Rough figures, taken from calculations and perturbed at random.

When a pair made of C incorporated on the O sublattice and Y incorporated on the Hf sublattice in polar orthorhombic hafnium dioxide (Pca2₁) (remark: the host may rearrange around C_O–Y_Hf(+3)) is treated with approximate r2SCAN meta-GGA, the (+3/+1) CTL above the VBM is 2.26 eV.
For a pair made of Sr incorporated on the Hf sublattice and Zr incorporated on the Hf sublattice in monoclinic hafnium dioxide, approximate r2SCAN meta-GGA gives the (-1/-2) CTL above the VBM as 0.23 eV.
Next is a pair made of Ge incorporated on the Zr sublattice and Sr incorporated on the Zr sublattice in monoclinic zirconium oxide (P2₁/c) (remark: the host may rearrange around Ge_Zr–Sr_Zr(+1); a lower state of Ge_Zr–Sr_Zr(+1) may be missing; the host may rearrange around Ge_Zr–Sr_Zr(0)), where approximate r2SCAN meta-GGA puts the (+1/0) CTL above the VBM at about -0.55 eV.
Result for a pair made of O incorporated on the N sublattice and O incorporated on the N sublattice in zinc-blende boron nitride, approximate HSE06 hybrid DFT level, (+2/0) CTL above the VBM: about 3.73 eV.
Approximate r2SCAN meta-GGA (+1/-2) CTL above the VBM for a pair made of Zr incorporated on the Y sublattice and an Y-site vacancy in C-type yttrium(III) oxide (remark: the host may rearrange around Zr_Y–v_Y(+1)): about 0.97 eV.
We consider La on Hf's site next to Y on Hf's site in HfZrO4 (Pc, an ordered alloy), for which the approximate r2SCAN meta-GGA (0/-2) CTL above the VBM is about 0.40 eV.
For a system consisting of a pair made of a Zn-on-Ga antisite defect and a Ga-site vacancy in monoclinic InGaZnO₄ (indium gallium zinc oxide) (P2/m, ordered alloy structure) (remark: the host may rearrange around Zn_Ga–v_Ga(-1)), the approximate HSE06 hybrid DFT (-1/-3) CTL above the VBM is 2.1 eV.
In this work, the (+2/0) CTL above the VBM for a pair made of Ca incorporated on the Al sublattice and N incorporated on the O sublattice in alpha-aluminium oxide (R3̄c) (remark: the host may rearrange around Ca_Al–N_O(+2)) at the approximate PBE0 level is 2.66 eV.
Modelling a pair made of an O self-interstitial and an O self-interstitial in alpha-aluminium oxide (R3̄c) with approximate HSE06 hybrid DFT, one finds that the (+2/+1) CTL above the VBM is 1.33 eV.
The value we adopt for the approximate HSE06 hybrid DFT (+2/+1) CTL above the VBM of W incorporated on the Hf sublattice in polar orthorhombic hafnium dioxide (Pca2₁) is about 2.7 eV.
We report the approximate PBE0 (0/-3) CTL above the VBM for Al on Hf's site next to C on O's site in HfZrO4 (Pc, an ordered alloy) as 4.14 eV.
